Estimated by a model fitted to DFT

| Formula | Theory | Remark | W_sep [J/m2] |
|---|---|---|---|
| I4/m Zr5Te4(100) on I-42d ZnGeAs2(110) | surrogate r2SCAN+rVV10 | this method failed a lab check: work of separation | 1.01 |
| titanium aluminide (101)/tin tungstate (010) | surrogate r2SCAN+rVV10 | this method failed a lab check: work of separation | 1.3 |
| Im-3m W(100) on R-3m Sb2Te3(0001) | surrogate r2SCAN+rVV10 | this method failed a lab check: work of separation | 2.73 |
| ditantalum silicide (112)/copper(II) sulfide (0001) | surrogate r2SCAN+rVV10 | - | 3.48 |
| ZrPtGe(001)/cesium azide (110) | surrogate r2SCAN+rVV10 | this method failed a lab check: work of separation | 0.37 |
| LaRh(010)/titanium disilicide (001) (Cmcm) | surrogate r2SCAN+rVV10 | - | 2.09 |
| Zr₃Ge(100)/TaIr₃(100) | surrogate r2SCAN+rVV10 | - | 5.12 |
| Fd-3m ZrW2(110) on Pnma YF3(010) | surrogate r2SCAN+rVV10 | this method failed a lab check: work of separation | 1.05 |
| Pd₃S(001)/nickel nitride (101̄1) | surrogate r2SCAN+rVV10 | - | 3.16 |
| yttrium dodecaboride (111)/Ti₆O(101̄0) | surrogate r2SCAN+rVV10 | - | 6.79 |
| MgAg(111)/Ba₃SnO(100) | surrogate r2SCAN+rVV10 | - | 1.52 |
| P63/mmc Mg(10-10) on P63/mmc Ta3AlC2(0001) | surrogate r2SCAN+rVV10 | - | 3.31 |